Neural-network predictions for real and hypothetical materials (not first-principles results)

| Crystal | Symmetry | System | Functional | Result |
|---|---|---|---|---|
| tetragonal Ti4Re3 | I4/mmm, No. 139 | - | ML-r2SCAN | heat of formation -0.36 eV/atom |
| CsPd2Ti4Te8 | R-3m | (01-12) surface | ML-RPBE | RPBE adsorption energy of COOH -0.82 eV |